Estimated by a model fitted to DFT

Formula; Method; Remark; Work of separation [J/m2]
P4/mmm FeNi(100) on F-43m BAs(110); ML-r2SCAN+rVV10; this method failed a lab check: work of separation; 2.68
Mg(0001) on TiSi2(010) (C49 structure); ML-r2SCAN+rVV10; this method has passed no lab check, and failed one on pairs that react; 1.82
Fm-3m Rh2P(110) on P-421m BaTe3(100); ML-r2SCAN+rVV10; this method failed a lab check: work of separation; 1.71
I4/mmm Ca4Bi2O(001) on Fm-3m KCl(100); ML-r2SCAN+rVV10; -; 0.29